Properties predicted by machine learning for materials that may not exist (not calculations):

formula  symmetry  theory  conduction spin splitting [meV]
TaH5S9O3F3  P1, No. 1  ML-r²SCAN + SOC  0.3
N6H9SbO6  R3c, No. 161  ML-r²SCAN + SOC  0.0
CsRbTe2As2  P3m1, No. 156  ML-r²SCAN + SOC  6.5
CsNaSeF6  P312, No. 149  ML-r²SCAN + SOC  23.3
NbVAu2S8  Cc, No. 9  ML-r²SCAN + SOC  3.0
Fr4KCl5  Immm, No. 71  ML-r²SCAN + SOC  0.0
CsTlMgCl6  P312, No. 149  ML-r²SCAN + SOC  0.0
Ca2BeSbAs  Cmc21, No. 36  ML-r²SCAN + SOC  0.0
Cd4H6ICl  I-4, No. 82  ML-r²SCAN + SOC  0.1
FrLiMnSe2  P6322, No. 182  ML-r²SCAN + SOC  0.0
BaAcTcN4  P21/m, No. 11  ML-r²SCAN + SOC  0.0
KVS4  C2/c, No. 15  ML-r²SCAN + SOC  0.0
RbNaZrSe3  C2/c, No. 15  ML-r²SCAN + SOC  0.0
CsRb2Ca2Br7  I4/mmm  ML-r²SCAN + SOC  0.0
Ca2MgWN4  Pmn21, No. 31  ML-r²SCAN + SOC  0.8
Zn3Si2O5(OH)4  P31m, No. 157  ML-r²SCAN + SOC  0.0
SrCu2P2Se6  P-1  ML-r²SCAN + SOC  0.0
Zn9H9Cl2CuO2  P-4, No. 81  ML-r²SCAN + SOC  0.1
Ca4TlPb3Cl15  C2/m  ML-r²SCAN + SOC  0.0
Mg2Al2O5  Imma, No. 74  ML-r²SCAN + SOC  0.0
Ba3CaS4  Cmmm  ML-r²SCAN + SOC  0.0
RbY(CO3)2  C2/c, No. 15  ML-r²SCAN + SOC  0.0
MgCdZnS3  Cc  ML-r²SCAN + SOC  0.0
YbCd4O(BO3)3  Cm  ML-r²SCAN + SOC  0.7
P14H10ClN3Pt  C2/c  ML-r²SCAN + SOC  0.0
RbBiPb2Cl8  R-3, No. 148  ML-r²SCAN + SOC  0.0
MgHg2ZnS4  I-4, No. 82  ML-r²SCAN + SOC  0.0
MoSbOF9  P21/c, No. 14  ML-r²SCAN + SOC  0.0
K3Ca3BBr6Cl6  Cmcm, No. 63  ML-r²SCAN + SOC  0.0
PbReCl6  R-3m, No. 166  ML-r²SCAN + SOC  0.0
HgCd2S3  Cmc21, No. 36  ML-r²SCAN + SOC  0.0
SbO(PO4)  C2/c, No. 15  ML-r²SCAN + SOC  0.0